Learned estimates of DFT results for materials that may not exist (not first-principles results):

When S vacancy in Al5As3S3 in Pmm2 is calculated with ML-DD-RSH-CAM (remark: further charges may be stable), the ε(0/1−) − E_v is 2.08 eV.
When B on Sn's site in SnGe3O8 in Immm is calculated with ML-HSE06 hybrid DFT (remark: further charges may be stable), the ε(0/1−) − E_v is 0.89 eV.
When Te_Al in rhombohedral aluminum telluride (Al2Te3) in R-3c, #167 is calculated with ML-DD-RSH-CAM (remark: further charges may be stable), the ε(0/1−) − E_v is 0.63 eV.
We ran ML-HSE06 hybrid DFT on interstitial O in Cd4Al6O12S in I-43m (remark: further charges may be stable) and found that its ε(0/1−) − E_v is 3.06 eV.